Machine-learning estimates for possibly hypothetical materials (not first-principles results)

With ML-r²SCAN, we obtain for Ni and Pd on each other's sites in NiPd3Si4 in P21/m (charge: 0) a close anti-site pair energy of 0.01 eV. With ML-r²SCAN, we obtain for Zn32Ni3Fe12Nb in I-4m2 a shear modulus of 49.1 GPa.